Machine-learning estimates, not calculations

* monoclinic HfO2 [P21/c], Nb on Hf's site next to Nb on Hf's site: ML-HSE06 binding energy (positive = bound) for E_F at the CBM -0.09 eV